Estimates for ideal, clean interfaces

R-3m MoB2(01-12) on Fm-3m Pt(110) | ML-r2SCAN+rVV10 | ideal work of separation (W_sep): 4.34 J/m²
tetragonal MnIr(110)/cubic C(100) | ML-r2SCAN+rVV10 (remark: this method failed a lab check: work of separation) | ideal work of separation (W_sep): 5.5 J/m²